Figure 3. Structure of K2Ge3Bi, whose ML-estimated band gap energy is 0.45 electron volts.

Properties of InCuSe₁.₄S₀.₆
ML-estimated fundamental band gap: 1.0 electron volts